- Al3 Ga6 N4 P8 Sc3 in C2/m: ML-DFT-r2SCAN high-frequency dielectric constant ε_∞ 9.8
- Mg4 Mn1 O5 in I4/m: ML-HSE06, on the structure from r²SCAN+U high-frequency dielectric constant ε_∞ 3.25
- Al3AsSe3 in Cm: ML-DFT-r2SCAN r2SCAN high-frequency relative permittivity 6.08
- O7 Sm2 Ti2 in P6_3: ML-DFT-HSE06 high-frequency dielectric constant ε_∞ 4.70
- Al1 Ga1 N3 Y1 in Cc: ML-DFT-r2SCAN r2SCAN high-frequency relative permittivity 5.40
- C2 Fe1 O6 Zn1 in P-1: ML-DFT-HSE06 high-frequency dielectric constant ε_∞ 3.15
- Ba1 Hg1 S4 Sn1 in Ama2: ML-DFT-r2SCAN r2SCAN high-frequency relative permittivity 5.35
- Be2CdHg12Te10S5 in P21/c: ML-DFT-r2SCAN r2SCAN high-frequency relative permittivity 11.2
- As4 Si1 Sn1 Zn2 in I-4: ML-DFT-r2SCAN high-frequency dielectric constant ε_∞ 12.0
- BaGa4SnPd2O10 in P21/m: ML-DFT-r2SCAN high-frequency dielectric constant ε_∞ 4.99
- CaSm4Si3O13 in P63: ML-DFT-r2SCAN r2SCAN high-frequency relative permittivity 3.52
- Cu1 O8 Ta3 in P-62m: ML-DFT-HSE06 high-frequency dielectric constant ε_∞ 5.29